Approximate values from a learned model for real and hypothetical materials (not simulated directly).

| Crystal | Functional | Remark | Formation energy [eV/atom] |
|---|---|---|---|
| amorphous Bi71Si29 oxide | ML-r²SCAN+rVV10 | a learned potential made the glass | -1.88 |
| amorphous Ti61Sn39 oxide | ML-r²SCAN+rVV10 | a learned potential made the glass | -2.73 |
| a-N30O70 (at.%, 2.171 g/cc) | ML-r²SCAN+rVV10 | a learned potential made the glass | -0.54 |
| a-(SnO2)0.497(In2O3)0.228(Ga2O3)0.114(HfO2)0.161 | ML-r²SCAN+rVV10 | a learned potential made the glass | -2.06 |
| a-(BaO)0.812(ZrO2)0.146(Al2O3)0.042 | ML-r²SCAN+rVV10 | a learned potential made the glass | -3.10 |
| amorphous B22In8Se70 | ML-r²SCAN+rVV10 | a learned potential made the glass | -0.29 |
| a-Si0.59Zr0.22Al0.19O0.762N0.762 | ML-r²SCAN+rVV10 | a learned potential made the glass | -2.14 |
| amorphous Zn52Bi24Si24 oxide | ML-r²SCAN+rVV10 | a learned potential made the glass | -1.95 |
| amorphous Sn51Ga40Co9 oxide | ML-r²SCAN+rVV10 | a learned potential made the glass | -1.84 |
| amorphous Nb49Hf47Ta4 oxide | ML-r²SCAN+rVV10 | a learned potential made the glass | -3.24 |
| Fe52Hf15Al11B22 metallic glass | ML-r2SCAN | a learned potential made the glass | -0.10 |
| a-Ti0.69Al0.31O0.961N0.589 | ML-r²SCAN+rVV10 | a learned potential made the glass | -2.56 |
| a-(WO3)0.88(BaO)0.12 | ML-r²SCAN+rVV10 | a learned potential made the glass | -2.36 |
| amorphous Ge47Ta25Hf21Sr7 oxide | ML-r²SCAN+rVV10 | a learned potential made the glass | -2.58 |
| a-(HfO2)0.564(SiO2)0.298(Al2O3)0.064(GeO2)0.074 | ML-r²SCAN+rVV10 | a learned potential made the glass | -3.29 |
| a-(B2O3)0.408(SiO2)0.394(CaO)0.197 | ML-r²SCAN+rVV10 | a learned potential made the glass | -2.78 |
| amorphous C42N29Si19H10 at 2.887 g/cm³ | ML-r²SCAN+rVV10 | a learned potential made the glass | -0.22 |
| a-(Nb2O5)0.695(SiO2)0.305 | ML-r²SCAN+rVV10 | a learned potential made the glass | -2.85 |
| a-Ga27As25Se48 | ML-r²SCAN+rVV10 | a learned potential made the glass | -0.36 |
| a-In22Ba15Se63 | ML-r²SCAN+rVV10 | a learned potential made the glass | -0.86 |
| a-(HfO2)0.649(Ta2O5)0.243(B2O3)0.108 | ML-r²SCAN+rVV10 | a learned potential made the glass | -3.27 |
| Zr80Pt11W5Cu4 metallic glass | ML-r2SCAN | a learned potential made the glass | -0.16 |
| amorphous Ge37Sb23Te40 | ML-r²SCAN+rVV10 | a learned potential made the glass | 0.09 |
| a-Hf0.59Si0.25Zr0.16O1.217N0.522 | ML-r²SCAN+rVV10 | a learned potential made the glass | -2.89 |
| Ta61La17B22 metallic glass | ML-r2SCAN | a learned potential made the glass | 0.05 |
| Ti28Hf23Zr12B37 metallic glass | ML-r2SCAN | a learned potential made the glass | -0.31 |
| a-(In2O3)0.379(SnO2)0.524(WO3)0.097 | ML-r²SCAN+rVV10 | a learned potential made the glass | -1.81 |
| a-(SnO2)0.901(Al2O3)0.099 | ML-r²SCAN+rVV10 | a learned potential made the glass | -1.96 |
| amorphous Al66P17Ni17 oxide | ML-r²SCAN+rVV10 | a learned potential made the glass | -2.89 |
| a-In18Sb48Te34 | ML-r²SCAN+rVV10 | a learned potential made the glass | -0.05 |
| Co81B7C12 metallic glass | ML-r2SCAN | a learned potential made the glass | 0.18 |
| a-C86N6H8 (at.%, 2.801 g/cc) | ML-r²SCAN+rVV10 | a learned potential made the glass | 0.48 |